At the ML-r2SCAN level, BLaO$_{5}$Si (P3$_{1}$, #144) shows a largest longitudinal g of 27 mV m/N. At the ML-r2SCAN level, Ho9Al3In2P2S26 (Cmc21) shows a largest longitudinal g of 78 mV m/N. According to ML-r2SCAN, BaGe$_{2}$O$_{7}$Zr (C2, #5) has a largest longitudinal g of 51 mV m/N. At the ML-r2SCAN level, Bi$_{2}$Cs$_{3}$KNa$_{2}$ (P3m1, #156) shows a largest longitudinal g of 62 mV m/N. According to ML-r2SCAN+rVV10 and r2SCAN, AgBaGeLiS$_{4}$ (Imm2, #44) has a largest longitudinal g of 57 mV m/N. According to ML-r2SCAN, AlO$_{2}$ (Pna2$_{1}$, #33) has a largest longitudinal g of 44 mV m/N. At the ML-r2SCAN+rVV10 and r2SCAN level, HO$_{6}$Se$_{2}$Tl (Cc, #9) shows a largest longitudinal g of 145 mV m/N. At the ML-r2SCAN level, Hg4Al6O12Se (I-43m) shows a largest longitudinal g of 36 mV m/N. According to ML-r2SCAN and HSE06, Gd$_{2}$O$_{6}$W (P2$_{1}$2$_{1}$2$_{1}$, #19) has a largest longitudinal g of 17 mV m/N. According to ML-r2SCAN, BiMo$_{2}$O$_{8}$Pd (P1, #1) has a largest longitudinal g of 66 mV m/N. At the ML-r2SCAN+rVV10 and r2SCAN level, S$_{2}$Te (P2$_{1}$, #4) shows a largest longitudinal g of 375 mV m/N. According to ML-r2SCAN+U and HSE06, Cr$_{8}$Fe$_{3}$MgO$_{16}$ (P-4m2, #115) has a largest longitudinal g of 5 mV m/N. According to ML-r2SCAN, Ge$_{3}$O$_{11}$SnTl$_{2}$ (R3, #146) has a largest longitudinal g of 19 mV m/N. At the ML-r2SCAN+rVV10 and r2SCAN level, CdInSbTe (R3m) shows a largest longitudinal g of 10 mV m/N. At the ML-r2SCAN level, AlBeLi$_{3}$O$_{8}$Si$_{2}$ (P2$_{1}$2$_{1}$2, #18) shows a largest longitudinal g of 5 mV m/N. According to ML-r2SCAN, LaSbO3 (R3m) has a largest longitudinal g of 209 mV m/N. According to ML-r2SCAN+U and HSE06, Co3V9O16 (P2) has a largest longitudinal g of 13 mV m/N. According to ML-r2SCAN+rVV10 and r2SCAN, S$_{3}$Tl$_{2}$ (Imm2, #44) has a largest longitudinal g of 190 mV m/N. According to ML-r2SCAN and HSE06, BiLaRuO6 (P222) has a largest longitudinal g of 12 mV m/N. At the ML-r2SCAN level, Ba3C3Te (Pmn21) shows a largest longitudinal g of 112 mV m/N. According to ML-r2SCAN, AlInS$_{2}$Se$_{2}$Zn (C2, #5) has a largest longitudinal g of 50 mV m/N. According to ML-r2SCAN, Ga$_{2}$HgS$_{4}$ (I-4, #82) has a largest longitudinal g of 59 mV m/N. According to ML-r2SCAN, CGa$_{2}$S (P-4m2, #115) has a largest longitudinal g of 13 mV m/N. At the ML-r2SCAN level, Sr2ZnSi2OS6 (P-421m) shows a largest longitudinal g of 34 mV m/N. At the ML-r2SCAN level, O$_{9}$P$_{3}$RbZn (P-6c2, #188) shows a largest longitudinal g of 14 mV m/N. At the ML-r2SCAN+rVV10 and r2SCAN level, Au$_{2}$O$_{7}$S$_{2}$ (Pba2, #32) shows a largest longitudinal g of 151 mV m/N. At the ML-r2SCAN level, InNaTe$_{4}$Zn$_{2}$ (I-42m, #121) shows a largest longitudinal g of 25 mV m/N. According to ML-r2SCAN+rVV10 and r2SCAN, BaP$_{2}$Te (P-62m, #189) has a largest longitudinal g of 24 mV m/N. At the ML-r2SCAN level, O$_{7}$Ra$_{2}$Si$_{2}$Zn (P-42$_{1}$m, #113) shows a largest longitudinal g of 7 mV m/N. At the ML-r2SCAN+rVV10 and r2SCAN level, S$_{2}$Se$_{6}$W$_{3}$Zr (P3m1, #156) shows a largest longitudinal g of 7 mV m/N. At the ML-r2SCAN and HSE06 level, O$_{6}$WY$_{2}$ (P2$_{1}$2$_{1}$2$_{1}$, #19) shows a largest longitudinal g of 19 mV m/N. At the ML-r2SCAN level, Ga$_{2}$MgN$_{4}$ (P3m1, #156) shows a largest longitudinal g of 30 mV m/N.